Estimates, from a fitted model

For each compound: ML-estimated band gap energy [eV]; ML-estimated Debye temperature Θ_D [K]; ML-estimated shear modulus μ [GPa]; ML-estimated enthalpy of formation from the elements [eV/atom]
tin(IV) chloride: 4.64 130 4.60 -1.07
Al3CuP2Se2: 2.18 360 36.9 -0.77
NaRu2Se0.4S3.6 (space group P21/c, #14): 0.52 280 31.4 -0.70
In2NiTe5: 0.51 160 15.0 -0.30
CdBiSe2Cl: 1.53 170 17.0 -0.68
KMn2Nb3Se2O14: 2.70 360 33.5 -2.17
SrIn2S2O2 (space group Cccm, #66): 2.97 280 29.1 -1.78
PdHg3(SeCl2)2: 2.08 130 10.2 -0.62
CrRbS2: 1.81 320 36.1 -1.16
Mn0.93Ag0.07Se: 2.68 200 15.9 -0.76
Pb0.85Ge0.15Se: 0.26 170 23.5 -0.46
ScAg6Ge2N3O16: 2.90 230 14.4 -0.88
CuGa0.91Cr0.09O2 (space group R-3m, #166): 2.75 460 62 -1.62
Rb2MgGe3S8: 3.07 230 12.3 -0.95
SmB(VO4)2: 3.23 430 42.8 -2.84
Ni1.6Zn0.4PbO2: 1.35 240 35.6 -0.96
KBeCrN2: 1.72 520 58 -0.78
Fe0.85Ba0.15ZnMo3O8: 1.14 450 63 -1.98
Tl2PdSe10: 1.20 150 11.4 -0.14
NaYTe3.68Ti0.32O10 (space group P42/nbc, #133): 3.63 280 23.6 -1.84
ScTaZn2S6 (space group Fm-3m, #225): 1.44 300 33.1 -1.30
Rb0.92Cs0.08ZnCl3 (space group Pnma, #62): 6.12 170 7.3 -1.84
CdMg2F6: 8.80 450 41.7 -3.38
Lu0.66La0.34VO4: 3.45 380 46.6 -3.14